Surrogate-model predictions for materials that may not exist (not simulated directly)

With ML-DFT (r2SCAN), we obtain for the gold–tellurium anti-site defect pair in monoclinic AuVTe4 (P2/m) (charge: 0) an E_f (close antisite pair) of 1.30 eV.
Calculations on a (10-11)-oriented surface of trigonal Ca3Se2S (P-3m1) (from the bulk band edges) with ML-hybrid DFT (HSE06) yield a valence band maximum below the vacuum level of 5.17 eV.